These calculated values have been blurred a little, so none is exact.

Question: For B hopping between interstitial positions in silicon nitride (P6₃/m, #176, β-phase, +1 charge state), what is the energy barrier for migration along [0 0 1] in approximate HSE06? Answer: 1.01 eV.
With approximate r²SCAN, the ΔEm for migration in the (0 0 1) plane for Co hopping between interstitial positions in aluminum nitride (neutral, unpaired electrons: 1) (remark: The lowest form's or the saddle's largest moves, in the smaller cell and then in HSE06, add up to over 0.8 Å, so HSE06's value is less sure) is 0.81 eV.
Using approximate HSE06, we find that the energy barrier for migration along [1 0 0] for As hopping between interstitial positions in germania (P4₂/mnm, #136, rutile, +5 charge state) is 1.4 eV.
Next is F hopping between interstitial positions in copper(I) oxide (Pn3̄m, #224, cuprite, -1 charge state) (remark: The lowest form's or the saddle's largest moves, in the smaller cell and then in HSE06, add up to over 0.8 Å, so HSE06's value is less sure), where approximate HSE06 puts the E_mig for 3D diffusion at about 0.59 eV.
In this work, the energy barrier for migration along [0 1 0] for Ag hopping between interstitial positions in yttrium trifluoride (Pnma, #62, orthorhombic, neutral, unpaired electrons: 1) at the approximate HSE06 level is about 0.73 eV.
In approximate r²SCAN, the E_mig for 3D diffusion associated with In migration by the vacancy mechanism in Mo (Im-3m, bcc, on Mo's site, paired with a vacancy of Mo) is about 1.43 eV.
Question: For Ti migration by the interstitial mechanism in CdTe (F-43m, zinc-blende, charge +1, unpaired electrons: 3) (remark: The search reached its limit of time before it had tried every likely hop, so a lower path is likelier than usual), what is the E_mig for 3D diffusion in approximate r²SCAN? Answer: about 0.61 eV.
As for Be migration by the interstitial mechanism in MgO (Fm-3m, rock-salt, charge +2), the E_mig for 3D diffusion with approximate r²SCAN comes out at 2.07 eV.
If approximate HSE06 is used for P-vacancy-assisted migration of P-site As in indium(III) phosphide (-1 charge state), the resulting E_mig for 3D diffusion is about 2.47 eV.
With approximate r²SCAN, the E_mig for 3D diffusion for Ta-vacancy-assisted migration of Ta-site Pd in tantalum monocarbide (Fm3̄m, #225, rock-salt) (remark: The lowest form has the vacancy as far from the guest as the definition allows, so they may repel, and be kept together only by the definition) is 3.96 eV.
